Rough figures, taken from calculations and perturbed at random.

The vacancy formation energy for Ta-vacancy-assisted migration of Ta-site Cr in cubic Ta (tantalum) (Im-3m, #229, bcc), according to approximate DFT (r2SCAN), is about 2.48 eV.
For the lowest total energy found for defects 4.55 Å apart minus that of the nearest pair in the -2 charge state of the N–N complex (N_O–N_O) in cubic yttrium oxide (Ia-3, #206), approximate DFT (r2SCAN) yields about 0.04 eV.
Question: For the Sb–vacancy complex (Sb_Sn–V_Sn) in rutile tin dioxide (P42/mnm, #136) (remark: Sb_Sn–v_Sn can rearrange into a lower defect; v_Sn can rearrange into a lower defect), what is the pair binding energy (Sb_Sn (q = +1) + V_Sn (q = -3) -> (Sb_Sn-V_Sn) (q = -2), positive = bound) in approximate DFT (r2SCAN)? Answer: 1.72 eV.
Applied to ZrIr3 on Ga2AsP(001) (remark: this method failed its lab check), approximate r2SCAN with HSE06 band edges gives the Schottky barrier Φn as 0.65 eV.
In the approximate hybrid DFT (HSE06) description of the H–N complex (H_i–N_i) in m-hafnium oxide (remark: H_i–N_i can rearrange into a lower defect; N_i can rearrange into a lower defect), the pair binding energy (neutral pair from neutral constituents, positive = bound) is 3.52 eV.
For Ti on Hf's site next to interstitial O in monoclinic HfO2 (P21/c), the charge-state transition level (3-/2-) under the CBM at the approximate hybrid DFT (HSE06) level of theory is 1.62 eV.
